ML estimates:

With ML-r²SCAN, we obtain for Al2Os5Si3 (I4/mcm) a size of the spin polarisation at Fermi level of 3 %. With ML-r²SCAN, we obtain for La2Mg2Si3Ru7 (Cccm) a least unscreened plasma energy over polarisations of 2.2 eV. Calculations on P4/mmm TiAlN2(001) [rock salt (100)] on P63/mmc PdTe(10-10) with ML-r2SCAN+rVV10 yield a shortest distance across of 2.7 Å. Calculations on amorphous Hf59La24Ti17 oxide with ML-r2SCAN+rVV10 (remark: a learned potential made the glass) yield a mean bond length of 2.19 Å. Calculations on In_S in SnIn4S7 (Pc) (Δμ at the growth limit of lowest defect ΔHf) with ML-r2SCAN+rVV10 with HSE06 band edges (remark: further charges may be stable) yield a formation energy with Fermi level at valence band top (charge 0) of 2.1 eV. With ML-r2SCAN with spin–orbit coupling, we obtain for Cu3SO6 (P-1) a valence spin splitting of 0.0 meV. With ML-r2SCAN+rVV10 with HSE06 band edges, we obtain for cubic SrTe (100) on top of cubic Si (110), fit 3 a conduction offset (film less substrate) of 0.1 eV. With ML-r2SCAN+rVV10, we obtain for CaGe2N2 (R3m) (for T = 300 K) a lattice thermal diffusivity of 6 mm²/s.